Estimates, from a fitted model

compound | ML-estimated band gap [eV]
In2GaAlAs4 1.2
Eu2CoGe1.3Si0.7S6O 2.0
La2CdS3.7Se0.3 (I-43d) 2.6
Rb1.6Cs0.4Te (Fm-3m) 3.1
ZrLu2S5 1.5
Rb2S2.97O0.03 2.3
Ga0.78Sb1.22Te0.03 0.66
Al0.99Zn0.01Sb0.99Te0.01 1.7
CsTaS2O7 4.4
Sn0.2Ge0.8RuSe4 1.1
GdTl3P2Se0.01S7.99 2.5
Sr1.96Ca0.04ZnO2Cu2Se2 2.2
VPr2CaO6 0.9
Cs2AgBiBr2.61I3.39 2.1
Rh0.12La2.88AlGe0.5S7 2.4
RuSrBrO2 1.3
CaAlLaO4 5.7
H9N10 5.7
Zn0.388Ni0.582O2 1.4
Sr4.26Y0.37Ge0.63Sb0.74Se8 1.8
Bi13K9Te24 0.53
SrCaBiF 1.1
AgZn0.5Cd1.5FeO4 1.9
Cs2ZnO2 3.8
Mg0.41Zn0.59O 4.2
AgInSr2Se4 1.8
Al0.77Ga0.23As0.92Sb0.08 1.9
Zn2AlKCl2O3 6.1
PbKPSe4 1.9
Pt(CN)2 3.3
AgCaSbS4 1.9
Lu2GePtO6 2.7